Learned estimates of DFT results for known or invented materials (not calculations)

| crystal | method | remark | mean bond length [Å] |
|---|---|---|---|
| melt-quenched amorphous Hf–Al–Mg–O–N (34.8 at.% Hf, 2.8 at.% Al, 2 at.% Mg, 30.3 at.% O and 30.3 at.% N) | ML-r²SCAN+rVV10 | a learned potential made the glass | 2.117 |